ML-DFT-r2SCAN predicts that Ba6Mg19Ag4 (C2/m) has a shear modulus of 13 GPa.
ML-r2SCAN+rVV10 predicts that Rh<sub>2</sub>Al<sub>2</sub>Bi (P2<sub>1</sub>/m) has a plasma frequency of 4.1 eV.
ML-r2SCAN and r2SCAN+rVV10 gives Cu2ZnSiS4 (I-4) an electronic permittivity of 6.7.
ML-r2SCAN+rVV10 with HSE06 band edges predicts that the point defect Te<sub>Se</sub> in Na<sub>3</sub>Tm<sub>2</sub>InSe<sub>6</sub> (C2/m) (defect formation energy minimized over growth conditions) (remark: further charges may be stable) has a formation energy with Fermi level in mid gap of 0.4 eV.
ML-DFT-r2SCAN gives Al<sub>2</sub>SiO<sub>5</sub>(10-1) surface (C2/c) an ionization potential of 7.4 eV.
ML-r2SCAN+rVV10 with HSE06 band edges predicts that the cubic TiN(100)/orthorhombic Sr<sub>2</sub>PdO<sub>3</sub>(001) interface (remark: this method failed a lab check) has an electron barrier of 0.4 eV.
ML-DFT-r2SCAN gives a Hf<sub>2</sub>Pd contact to Si(110) an interface energy of 0.3 J/m².
ML-r2SCAN+rVV10 gives amorphous C63B37 at 2.462 g/cm³ (remark: a learned potential made the glass) a formation energy of 0.5 eV/atom.
ML-r2SCAN with HSE06's shift gives amorphous silicon-arsenic-phosphorus (11 at.% Si, 21 at.% As and 68 at.% P) (remark: a learned potential made the glass; this method failed a lab check) a predicted Tauc gap of 1.5 eV.
ML-r2SCAN+rVV10 gives a-Nb<sub>20.6</sub>Si<sub>4.2</sub>Ta<sub>2.7</sub>La<sub>2.4</sub>O<sub>70.1</sub> (remark: a learned potential made the glass) a density of 4.4 g/cm³.
ML-HSE06+SOC predicts that In0.4375Ga0.5625P0.5625Sb0.4375/In0.5625Al0.4375As0.9375P0.0625 on InP(001) (remark: this method failed a lab check) has a hole barrier from the first layer into the second of 0.5 eV.
ML-DFT-r2SCAN predicts that CaGa<sub>2</sub>(V<sub>2</sub>O<sub>7</sub>)<sub>2</sub> (P-1) has a predicted band gap of 3.3 eV.